Surrogate-model predictions

Crystal  Functional  Remark  Ideal work of separation [J/m^2]
ScAlN2(100) [wurtzite (11-20)] on top of TlAgTe(001)  ML-predicted r2SCAN+rVV10  -  0.8
NaNO3(10-14) on top of BaMoO4(112)  ML-predicted r2SCAN+rVV10  -  0.5
P4/mmm Ba2Nb5O9(001) on Fm-3m GeTe(110)  ML-predicted r2SCAN+rVV10  this method failed a lab check: work of separation  1.1
Bi2Te2Se(0001) on top of BaCu2Se2(101)  ML-predicted r2SCAN+rVV10  -  0.4
CuGaSe2(101) on top of wurtzite CuI(11-20)  ML-predicted r2SCAN+rVV10  -  0.3
cubic ZnS(110) on top of LiI(110)  ML-predicted r2SCAN+rVV10  -  0.3
ZrN(100) on top of Ti2GaC(10-10)  ML-predicted r2SCAN+rVV10  -  1.4
PdCu3(100) on top of Pd3S(001)  ML-predicted r2SCAN+rVV10  -  3.1
ZnSe(110) on top of BAs(110)  ML-predicted r2SCAN+rVV10  -  0.6
ZrB12(100) on top of Bi3Se4(0001)  ML-predicted r2SCAN+rVV10  -  1.3
NbTe4(111) on top of ThTe(111)  ML-predicted r2SCAN+rVV10  -  2.6
Fm-3m HgPo(110) on F-43m GaSb(110)  ML-predicted r2SCAN+rVV10  this method failed a lab check: work of separation  1
ZrB2(0001) on top of HoS(100)  ML-predicted r2SCAN+rVV10  -  2.3
NiB(110) on top of ScS(100)  ML-predicted r2SCAN+rVV10  -  2.1
Sb(0001) on top of BaNbO3(111)  ML-predicted r2SCAN+rVV10  -  1.5
Er(10-11) on top of ZrC(100)  ML-predicted r2SCAN+rVV10  -  2.7